# Estimates from a network trained on simulations for possibly hypothetical materials

[ML-r²SCAN] a-B0.47Fe0.46Zr0.07 (remark: a learned potential made the glass): formation energy E_f = -0.1 eV per atom
[ML-r2SCAN+rVV10] a-C0.48H0.26Ge0.17O0.09 (mass density 2.479 g cm⁻³) (remark: a learned potential made the glass): formation energy E_f = 0.0 eV per atom
[ML-r2SCAN+rVV10] a-Si-C-N (23 at.% C and 9 at.% N, balance Si, mass density 2.501 g cm⁻³) (remark: a learned potential made the glass): formation energy E_f = 0.1 eV per atom
[ML-r2SCAN+rVV10] amorphous Ti26Sb28Se46 (remark: a learned potential made the glass): formation energy E_f = -0.6 eV per atom
[ML-r²SCAN] Fe0.47Co0.36B0.17 amorphous alloy (remark: a learned potential made the glass): formation energy E_f = 0.0 eV per atom
[ML-r2SCAN+rVV10] a-Ba0.45Al0.39B0.16O1.28 (remark: a learned potential made the glass): formation energy E_f = -3.1 eV per atom
[ML-r2SCAN+rVV10] a-Te0.63As0.32Si0.05 (remark: a learned potential made the glass): formation energy E_f = 0.1 eV per atom
[ML-r2SCAN+rVV10] a-Si0.56Ba0.44 (mass density 2.318 g cm⁻³) (remark: a learned potential made the glass): formation energy E_f = -0.4 eV per atom
[ML-r2SCAN+rVV10] 30.5In₂O₃–38.3SnO₂–11.3Al₂O₃–19.9SiO₂ glass (mol%) (remark: a learned potential made the glass): formation energy E_f = -2.2 eV per atom
[ML-r2SCAN+rVV10] amorphous Si54Mo46 oxide (remark: a learned potential made the glass): formation energy E_f = -2.6 eV per atom
[ML-r²SCAN] Ta0.29Co0.27B0.25Ni0.19 amorphous alloy (remark: a learned potential made the glass): formation energy E_f = -0.2 eV per atom
[ML-r2SCAN+rVV10] amorphous Pb61Hf28La7W4 oxide (remark: a learned potential made the glass): formation energy E_f = -2.3 eV per atom
[ML-r2SCAN+rVV10] a-Zn0.53Sn0.32Zr0.1Al0.05O1.45 (remark: a learned potential made the glass): formation energy E_f = -2.0 eV per atom
[ML-r2SCAN+rVV10] amorphous Ge31As11Se21Sb37 (remark: a learned potential made the glass): formation energy E_f = 0.0 eV per atom
[ML-r2SCAN+rVV10] a-In0.9Si0.1O1.55 (remark: a learned potential made the glass): formation energy E_f = -1.9 eV per atom
[ML-r2SCAN+rVV10] amorphous Hf51S26Pb23 oxide (remark: a learned potential made the glass): formation energy E_f = -2.8 eV per atom